1. spinel Mg₂GeO₄, neutral oxygen vacancy, O-rich conditions: ML-DFT (r2SCAN) energy of formation 4.92 eV
2. normal spinel In₂MgS₄, neutral sulfur vacancy, S-rich conditions: ML-r2SCAN+rVV10 energy of formation 3.21 eV
3. La3IrSi6O18 [P3], neutral Ir vacancy, Ir-rich: ML-DFT (r2SCAN) energy of formation 1.58 eV
4. GaIr₂Ge [Pmn2₁, orthorhombic], neutral iridium vacancy, Ir-rich conditions: ML-DFT (r2SCAN) energy of formation 0.67 eV
5. NiAg [Fmm2], neutral Ag vacancy, Ag-rich: ML-DFT (r2SCAN) energy of formation 0.77 eV
6. MnIn₄OSe₆ [P6₃mc, hexagonal], neutral manganese vacancy, Mn-rich conditions: ML-DFT (r2SCAN) energy of formation 3.10 eV
7. Hg₃Zn₄CaSe₄O₄ [Pc, monoclinic], neutral oxygen vacancy, O-rich conditions: ML-DFT (r2SCAN) energy of formation 2.39 eV
8. FeSrSi [P4/nmm, tetragonal], neutral strontium vacancy, Sr-rich conditions: ML-r2SCAN+rVV10 energy of formation 2.64 eV
9. Y₄CPS₂ [P2/m, monoclinic], neutral phosphorus vacancy, P-rich conditions: ML-r2SCAN+rVV10 energy of formation 4.28 eV
10. CuMn₃GeO₇ [Pmma, orthorhombic], neutral copper vacancy, Cu-rich conditions: ML-r2SCAN+rVV10 energy of formation 1.28 eV
11. Ga₅InN₄ [P1, triclinic], neutral nitrogen vacancy, N-rich conditions: ML-DFT (r2SCAN) energy of formation 1.82 eV
12. BiScCa [P4/nmm, tetragonal], neutral bismuth vacancy, Bi-rich conditions: ML-DFT (r2SCAN) energy of formation 3.86 eV
13. Hf12Al3Co5GeN8 [I-4m2], neutral Al vacancy, Al-rich: ML-DFT (r2SCAN) energy of formation 2.38 eV
14. InHf7N8 [Fm-3m], neutral N vacancy, N-rich: ML-DFT (r2SCAN) energy of formation 2.42 eV
15. ReO(AsO4) [Pca21], neutral O vacancy, O-rich: ML-DFT (r2SCAN) energy of formation 1.89 eV
16. Al₂SiTe [I-42d, tetragonal], neutral tellurium vacancy, Te-rich conditions: ML-DFT (r2SCAN) energy of formation 3.88 eV